Values estimated by a neural network for possibly hypothetical materials (not simulated directly).

Task: estimate the ML-r2SCAN with HSE06 band edges result for N on S's site in Ag2BeSiS4 (I-4) (remark: further charges may be stable).
Answer: charge-state transition level (−/0) referenced to the VBM 0.5 eV

Task: estimate the ML-HSE06 + SOC result for the Ge/In₀.₁₂₅Al₀.₈₇₅P₀.₈₁₂₅Sb₀.₁₈₇₅ heterojunction, (110) orientation, at the in-plane lattice constant of Si₀.₆₅₆₂₅Ge₀.₃₄₃₇₅ (remark: this method failed a lab check).
Answer: CBO (In₀.₁₂₅Al₀.₈₇₅P₀.₈₁₂₅Sb₀.₁₈₇₅ relative to Ge) -0.3 eV

Q: What does ML-r2SCAN+rVV10 with HSE06 band edges give for I4/mmm MoSi2(101) on Ibam CS2(010) (remark: this method failed a lab check)?
A: The Ec − EF at the interface is 1.5 eV.

Task: estimate the ML-r2SCAN+rVV10 result for monoclinic Cd₂SnGeN₄(100) surface (Pc, #7).
Answer: surface energy σ 1.7 J/m2